Rough figures, taken from calculations and perturbed at random.

The approximate PBE0 transition level ε(2+/3+) measured from the VBM for a defect pair of a substitutional carbon impurity at the oxygen site and a substitutional yttrium impurity at the zirconium site (CO–YZr) in monoclinic ZrO2 is 3.43 eV.
In approximate r²SCAN, the energy of the lowest-lying structure found with net charge +1 and pair distance 3.97 Å, referenced to the closest pair associated with N on O's site next to a vacancy of O in anatase TiO2 (I41/amd) (remark: N_O–v_O(+1) is lower with its parts further apart; a level of N_O–v_O may be missing) is 0.1 eV.
Using approximate r²SCAN, we find that the energy of the lowest-lying structure found with net charge +1 and pair distance 3.61 Å, referenced to the closest pair for a defect pair of a substitutional boron impurity at the silicon site and a substitutional oxygen impurity at the carbon site (BSi–OC) in 4H-SiC is 1.7 eV.
We consider a defect pair of a substitutional hafnium impurity at the aluminum site and a substitutional nitrogen impurity at the oxygen site (HfAl–NO) in theta-Al2O3, for which the approximate HSE06 transition level ε(2-/1-) measured down from the CBM is 0.57 eV.
With exchange and correlation described by approximate r²SCAN, the E_mig within the (0 0 1) plane for Zn_{i} diffusion in rhombohedral LiTaO3 (doubly positive) is about 2.0 eV.
Entry for Ru_{i} diffusion in ZnSe (net charge 0, unpaired electrons: 2): approximate HSE06 3D migration barrier = about 1.31 eV.
With the approximate r²SCAN functional, the partitioning energy (bulk Ge minus bulk Si) for Be in place of Ge or Si at the interface of Ge on Si(001) (1.69×10¹⁴ per cm²) works out to about -1.2 eV.
